Estimates, from a fitted model

For each compound: ML-estimated Debye temperature [K]; ML-estimated formation enthalpy [eV/at.]; ML-estimated polycrystalline Young's modulus [GPa]
Mo2TlNdO8 284, -2.34, 74
KTmW2O8 312, -2.71, 98
FeCr2C 603, -0.11, 311
ZrP1.71S0.29 475, -1.21, 188
Sn0.95Zn0.05 193, -0.03, 51
PrSbPd 228, -1.18, 94
RuKN 269, -0.11, 60
Co6Cd2Tb3B5 401, -0.43, 186
DyNi6As6 332, -0.50, 149
Cs4Fe0.15Zn0.85P2 129, -0.50, 18.1
Sb2MgSn 218, -0.21, 44.9
Hg3Al (P6_3/mmc) 100, -0.05, 23.8
PtBiN 262, 0.01, 171
Ni2Er7S2 227, -0.97, 89
PtSn3 (Pm-3m) 200, -0.37, 80
SbTe5O 148, -0.26, 34.7
W0.65Re0.35 374, 0.01, 404
NbBr0.1Ir1.9B2 294, -0.54, 266
SrCu2As1.8Sb0.2 238, -0.59, 72
As2InTm 242, -0.86, 83
Ni2LuB2N 390, -0.77, 231
PdAs 240, -0.40, 97
SnGaMn2 294, -0.13, 106
InZn2AgSe4 219, -0.64, 56